Approximate values from a learned model for materials that may not exist (not calculations)

Within ML-r2SCAN, non-crystalline (SiO2)0.806(GeO2)0.173(La2O3)0.02 (remark: a learned potential made the glass) is found to have a static k value of 4.63.
Within ML-r2SCAN with HSE06 band edges, Al on Be's site in HgBe2S3 in Fdd2 (remark: further charges may be stable) is found to have a (0/+) CTL above the VBM of 3.02 eV.
Within ML-r2SCAN, amorphous Ta38Al36La21Si5 oxide (remark: a learned potential made the glass) is found to have an E_form of -3.21 eV per atom.
Within ML-DD-RSH-CAM, a fluorine monovacancy (V_F) in PbBaCl2F2 in P4mm (remark: further charges may be stable) is found to have a (0/+) CTL above the VBM of 5.07 eV.
1L WSi2N4 in contact with HfN(100) was studied in ML-r2SCAN+rVV10, where its unrelaxed work of separation W_sep equals 0.70 J/m^2.
Within ML-r2SCAN+rVV10, the CoSi(110)–K(110) interface (remark: this method failed a lab check) is found to have an ideal work of separation (W_sep) of 1.25 J/m^2.
Zn3BeNa3P4 in Immm was studied in ML-r2SCAN, where its estimated Eg equals 0.00 eV.
Within ML-HSE06 + spin-orbit coupling, the InGaP (In content 56.25%)–Al0.3125Ga0.6875As0.625Sb0.375 heterointerface on a (110) GaP0.5625Sb0.4375 substrate (remark: this method failed a lab check) is found to have a conduction band lineup (Al0.3125Ga0.6875As0.625Sb0.375 measured from In0.5625Ga0.4375P) of 0.28 eV.
amorphous Se42Ta36Mg22 oxide was studied in an ML model of a learned potential, where its mass density equals 4.98 g/cm3.
Within ML-r2SCAN+rVV10 with HSE06 band edges, Cmcm ZrSi2(010) on I-42d SnO2(101) (remark: this method failed a lab check) is found to have an electron injection barrier of -0.08 eV.
Within ML-r2SCAN with HSE06's shift, non-crystalline Al0.6Hf0.4O0.553N0.764 (remark: a learned potential made the glass; this method failed a lab check) is found to have an estimated Tauc gap of 3.67 eV.
Within ML-r2SCAN+rVV10, P63/mmc MoS2(0001) on F-43m BP(100) (remark: this method failed a lab check) is found to have a separation work of 0.39 J/m^2.
Sr5La2SO11 in I-4m2 was studied in ML-r2SCAN (remark: without LO-TO splitting), where its highest phonon wavenumber at q = 0 (without LO–TO splitting) equals 854 cm-1.
AlSb2S2Cl4 in P-1 was studied in ML-r2SCAN+rVV10, where its B0 equals 13.7 GPa.
Within ML-r2SCAN+rVV10 with HSE06 band edges, a rhombohedral CuRhO2(10-11)/chalcopyrite-type ZnSnSb2(101) heterostructure is found to have a valence band lineup (CuRhO2 measured from ZnSnSb2) of -1.20 eV.
Within ML-HSE06, Se vacancy in GeAs2Se4 in R-3m (remark: further charges may be stable) is found to have a (0/+) CTL above the VBM of 0.52 eV.
Within ML-r2SCAN with hybrid band edges, the Si0.5Pr0.5O1.71Sc0.19/GaN interface (remark: a learned potential made the glass; this method failed a lab check; 4f levels left out) is found to have a conduction-edge offset (Si0.5Pr0.5O1.71Sc0.19 relative to GaN) of 2.50 eV.
Within ML-r2SCAN+rVV10, In2HfGeTe6 in R3 is found to have a formation energy of -0.45 eV per atom.
Within ML-r2SCAN, PtZn/ZnSe(001) is found to have an interfacial energy of 1.15 J/m^2.
Within ML-HSE06, InRb5Br6 in C2/m is found to have an estimated Eg of 4.47 eV.
Within ML-HSE06, WRbCsS4 in P21/m is found to have an estimated Eg of 2.97 eV.
Within ML-r2SCAN, Cu6Th5 in Cmmm is found to have a modulus of rigidity (G) of 20.4 GPa.
a trigonal La2O2S(0001)/cubic GaP(111)B heterostructure was studied in ML-r2SCAN+rVV10 with HSE06 band edges, where its valence band lineup (La2O2S measured from GaP) equals -1.39 eV.
Within ML-r2SCAN+rVV10, C2H6CsNO4S2 in P21/c is found to have a hole effective mass of 18.1 m_0.
Within ML-HSE06, Sm2Li2Si3Te13 in Cc (remark: 4f levels left out) is found to have an estimated Eg of 1.30 eV.
NiTiHfTe in P4mm was studied in ML-r2SCAN, where its formation energy equals -0.55 eV per atom.
Within ML-r2SCAN, the (103) surface of Nd2Ge2O7 in P21/c is found to have a specific surface energy of 1.07 J/m^2.
Within ML-r2SCAN, SnZnLiAgTe4 in Cc (temperature: 300) is found to have a direction-averaged phonon thermal conductivity of the isotopically pure crystal at 300 K from the Boltzmann transport equation with r2SCAN of 2.28 W/(m·K).
a-W34Ca22Al20B24 was studied in ML-r2SCAN (remark: a learned potential made the glass; the modulus is about 15% above a fully relaxed glass's), where its Young's modulus of elasticity equals 87 GPa.
Within ML-r2SCAN, Hg2PuF8 in C2 is found to have an electron effective mass m* of 23.9 m_0.
Within ML-r2SCAN, SrGe6N8 in Imm2 (remark: without LO-TO splitting) is found to have a highest phonon wavenumber at q = 0 (without LO–TO splitting) of 932 cm-1.
non-crystalline (SnO2)0.457(SiO2)0.287(ZrO2)0.191(Ga2O3)0.064 was studied in ML-r2SCAN+rVV10 (remark: a learned potential made the glass), where its mass density equals 5.03 g/cm3.